Estimates for ideal, clean interfaces

At the ML-predicted r²SCAN+rVV10 level, a γ-Ni(100)/tetragonal LuVO<sub>4</sub>(110) junction (remark: this method failed a lab check: work of separation) shows a work of separation of 1.4 J/m².
At the ML-predicted r²SCAN+rVV10 level, an orthorhombic CoB(210)/body-centered cubic Li(100) junction shows a work of separation of 2.4 J/m².
According to ML-predicted r²SCAN+rVV10, a cubic YPo(100)/hexagonal PrBr<sub>3</sub>(11-20) junction (remark: this method failed a lab check: work of separation) has a work of separation of 0.5 J/m².
According to ML-predicted r²SCAN+rVV10, Fm-3m Ag(111) on F-43m CuI(111)A (remark: this method failed a lab check: work of separation) has a work of separation of 0.7 J/m².
According to ML-predicted r²SCAN+rVV10, Cmcm YGe3(010) on P63/mcm Ti5Si3(10-10) has a work of separation of 3.3 J/m².
According to ML-predicted r²SCAN+rVV10, Zr(0001) bonded to polar orthorhombic hafnia-structured HfO<sub>2</sub>(210) (remark: this method failed a lab check: a work of adhesion's change between two substrates) has a work of separation of 2.1 J/m².
At the ML-predicted r²SCAN+rVV10 level, I4/mmm TiH2(101) on Fm-3m Al(100) shows a work of separation of 2 J/m².
At the ML-predicted r²SCAN+rVV10 level, Ni(001) bonded to ReO<sub>3</sub>(110) (remark: this method has passed no lab check, and failed one on pairs that react) shows a work of separation of 1.4 J/m².
At the ML-predicted r²SCAN+rVV10 level, Fm-3m ThP(100) on P4/nmm BaHCl(001) (remark: this method failed a lab check: work of separation) shows a work of separation of 0.4 J/m².
According to ML-predicted r²SCAN+rVV10, a hexagonal Pt<sub>2</sub>Ge(10-11)/cubic MgAg(100) junction has a work of separation of 3.5 J/m².
At the ML-predicted r²SCAN+rVV10 level, a D8m W<sub>5</sub>Si<sub>3</sub>(100)/orthorhombic ScSi(001) junction shows a work of separation of 2.2 J/m².
At the ML-predicted r²SCAN+rVV10 level, a body-centered cubic W(110)/cubic ZrRh<sub>3</sub>(100) junction shows a work of separation of 5.6 J/m².
According to ML-predicted r²SCAN+rVV10, Fm-3m Cu(111) on R-3m Sr2NI(11-20) (remark: this method failed a lab check: work of separation) has a work of separation of 1 J/m².
According to ML-predicted r²SCAN+rVV10, a cubic YH<sub>2</sub>(111)/hexagonal Pm(0001) junction has a work of separation of 1.8 J/m².
According to ML-predicted r²SCAN+rVV10, a hexagonal Y<sub>5</sub>Ge<sub>3</sub>(0001)/rhombohedral PdCoO<sub>2</sub>(01-15) junction has a work of separation of 4 J/m².
According to ML-predicted r²SCAN+rVV10, a cubic YH<sub>2</sub>(111)/cubic MgSe(100) junction (remark: this method failed a lab check: work of separation) has a work of separation of 0.8 J/m².